Estimates, from a fitted model

Columns: ML-estimated band gap [eV]; ML-estimated melting point [kelvin]
S0.05Ge0.95Te is 0.68 834
Cs2SnI5.9Br0.1 is 1.31 727
Cl6H8N2Pd is 2.46 415
Rb2Mo3Se0.6Te2.4O16 is 3.12 954
Sn0.5Ge0.5Se is 0.95 869
iodine monofluoride is 2.18 352
Rb3MoO4F is 4.60 1056
Mo0.26W0.74Se0.47S1.53 is 1.93 1525